Predictions of a model fitted to DFT for known or invented materials (not simulated directly)

Fe2CrAsC (I-42m)
functional: ML-r2SCAN
RMS Fermi velocity: 2.12 ×10⁵ m/s

MgInSi4P7O27 (P212121)
functional: ML-r2SCAN
total infrared intensity: 29810 km/mol

SmNaCO4 (P4/nmm)
functional: ML-r2SCAN
density of states effective mass of holes: 6.3 m_0

KDyC2O6 (C2/c)
functional: ML-r2SCAN shifted to the HSE06 gap
direct optical absorption onset E_onset at 1 μm⁻¹: 6.88 eV

Cu2Pt2O (R-3m)
functional: ML-r2SCAN
elastic stiffness constant C11: 317 GPa

ZnYMg4 (I4/mcm)
functional: ML-r2SCAN
imaginary part of the dielectric constant due to interband transitions at 1 eV: 51.4

Mg21Si2Sn7Ir29 (Cm)
functional: ML-r2SCAN
dip reflectance: 45.4 %

Au2MgBr8 (I-4)
functional: ML-r2SCAN shifted to the HSE06 gap
Δn(589 nm): 0.77

samarium niobate (SmNbO4) (P2/c)
functional: ML-r2SCAN
high-frequency polarizability α_∞: 10.0 Å³ per formula unit

Y3Pt3Ag2Sn (Cmmm)
functional: ML-r2SCAN
imaginary part of the dielectric constant due to interband transitions at 0.5 eV: 70

Y8La9Ge3As3S3N4 (P1)
functional: ML-r2SCAN+rVV10
cohesion energy calculated with SO coupling: 5.59 eV/atom

Co2AlSi2(0001) with a NaMgF3(001) overlayer
functional: ML-r2SCAN+rVV10
shortest interfacial contact distance: 1.80 Å

FeNbTi4YCN6 (Amm2)
functional: ML-r2SCAN
Fermi-level spin polarization: -24 %

Ba2O4In3Al (P-4m2)
functional: ML-r2SCAN
imaginary part of the dielectric constant due to interband transitions at 2 eV: 6.31

GaNi2Cs6 (Immm)
functional: ML-r2SCAN
degree of spin polarization of the current: 2 %

MnNiCuAl (F-43m)
functional: ML-r2SCAN
elastic stiffness constant C11: 182 GPa